{"formula": "Ti3Nb2Si", "sg": "P63/mmc, hexagonal", "xc": "ML-DFT (r2SCAN)", "vm [km s⁻¹]": 3.75}
{"formula": "Pt2Zr2Ga", "sg": "R-3m, rhombohedral", "xc": "ML-DFT (r2SCAN)", "vm [km s⁻¹]": 2.24}
{"formula": "Zn5CuHf6", "sg": "Immm, orthorhombic", "xc": "ML-DFT (r2SCAN)", "vm [km s⁻¹]": 2.28}
{"formula": "AlZn3Ba2", "sg": "Cm, monoclinic", "xc": "ML-DFT (r2SCAN)", "vm [km s⁻¹]": 1.76}
{"formula": "V2ZnSe4", "sg": "Fd-3m, cubic", "xc": "ML-r2SCAN+rVV10", "vm [km s⁻¹]": 2.73}
{"formula": "Ga3La2Ba", "sg": "P4/mmm, tetragonal", "xc": "ML-DFT (r2SCAN)", "vm [km s⁻¹]": 2.23}
{"formula": "Li2CrO4", "sg": "C2/m", "xc": "ML-DFT (r2SCAN)", "vm [km s⁻¹]": 3.14}
{"formula": "BaNiPt4", "sg": "P-6m2", "xc": "ML-DFT (r2SCAN)", "vm [km s⁻¹]": 2.35}
{"formula": "CdRh4Mg3", "sg": "R-3m, rhombohedral", "xc": "ML-DFT (r2SCAN)", "vm [km s⁻¹]": 3.14}
{"formula": "AlPdSr2", "sg": "P4/mmm, tetragonal", "xc": "ML-DFT (r2SCAN)", "vm [km s⁻¹]": 2.07}
{"formula": "Sc3RhPt2Sn3", "sg": "P-62m", "xc": "ML-DFT (r2SCAN)", "vm [km s⁻¹]": 2.80}
{"formula": "PtY2SrO6", "sg": "P21/c, monoclinic", "xc": "ML-DFT (r2SCAN)", "vm [km s⁻¹]": 3.14}
{"formula": "CuAsF5", "sg": "C2/c, monoclinic", "xc": "ML-r2SCAN+U", "vm [km s⁻¹]": 1.99}
{"formula": "Y5Ti5Al12ZnCu", "sg": "I-4", "xc": "ML-DFT (r2SCAN)", "vm [km s⁻¹]": 4.12}
{"formula": "Sr7La3", "sg": "C2/m, monoclinic", "xc": "ML-DFT (r2SCAN)", "vm [km s⁻¹]": 1.79}
{"formula": "Ge3P4", "sg": "P-43m", "xc": "ML-DFT (r2SCAN)", "vm [km s⁻¹]": 3.86}